# Predictions of a model fitted to DFT (not first-principles results)

ML-r2SCAN+rVV10 gives the MgB-terminated MgB2(10−14) (aluminium diboride type)–Ag(111) interface (remark: this method failed a lab check) a W_sep of 1.9 J/m^2.